Estimates, from a fitted model

For each compound: ML-estimated lattice parameter a [ångströms]; ML-estimated Debye temperature θ_D [K]
SrPbSe$_2$O$_8$ (space group P4$_3$2$_1$2): 5.61, 286
La$_5$Te$_3$Cl (space group P6$_3$/mcm): 8.8, 183
Ni2Er3Sb3O14 (space group R-3m): 6.4, 451
PbP0.87Sb1.13Ce4 (space group R-3m): 7.1, 187
Zr$_3$Pd (space group P4/mmm): 4.94, 252
Sb4Tb3 (space group I-43d): 9.3, 226
CsHoF$_4$ (space group P3$_1$): 7.6, 234
La$_3$PCl$_3$ (space group I4$_1$32): 10.6, 231
GdRe$_2$ (space group Fd$\bar{3}$m): 7.4, 235
TaSe1.35Te0.65 (space group R3m): 3.46, 173
K$_3$LaCl$_6$ (space group Fm$\bar{3}$m): 10.5, 192
Tl$_5$Zn$_2$Br$_5$F$_4$ (space group I4/mcm): 7.4, 134
Ho$_{0.8}$Dy$_{0.2}$ (space group P6$_3$/mmc): 4.10, 183
ZnFe$_2$Cl$_2$O$_2$ (space group I4/mmm): 4.71, 303
Rb3YbV2O8 (space group P-3m1): 6.3, 310
LaZrNaO4 (space group P4/nmm): 4.39, 432